Machine-learning estimates, not calculations

{"compound": "bixbyite In2O3", "system": "C on In's site next to a vacancy of In", "method": "ML-estimated HSE06", "binding energy in the neutral charge state [eV]": 2.11}
{"compound": "quartz-type GeO2", "system": "nearest-neighbor pair of tellurium on the oxygen site and an aluminum atom occupying a germanium site", "method": "surrogate HSE06", "fixed-charge binding energy for Al_Ge(+1) + Te_O(+2) → Al_Ge–Te_O(+3) [eV]": 3.58}
{"compound": "beta-Ga2O3", "system": "nearest-neighbour configuration of one N atom in an interstitial position and Al substituting for Ga", "method": "ML-estimated HSE06", "binding energy of the +1 complex [eV]": 0.08}
{"compound": "diamond cubic Si", "system": "interstitial Mn with interstitial Si as its nearest neighbour", "method": "ML-estimated HSE06", "complex binding energy for total charge 0 [eV]": 2.36}
{"compound": "HfZrO4", "space_group": "Pc", "system": "interstitial H atom next to the Ca-on-Zr substitution, an ordered alloy", "method": "estimated HSE06", "binding energy (positive if they attract) (Ca_Zr(-2) + H_i(+1) → Ca_Zr–H_i(-1)) [eV]": 0.58}
{"compound": "A-La2O3", "system": "F-on-O substitution immediately neighbouring one Na atom in place of a host La atom", "method": "estimated HSE06", "binding energy of the pair in charge state -3 [eV]": 0.16}
{"compound": "diamond", "system": "one Fe atom in an interstitial position adjacent to the O interstitial", "method": "estimated HSE06", "binding energy of the +1 complex [eV]": 1.68}
{"compound": "β-Si3N4", "system": "Ca on Si's site next to Ge on Si's site", "method": "ML-HSE06", "binding energy with the Fermi level at mid-gap [eV]": -0.05}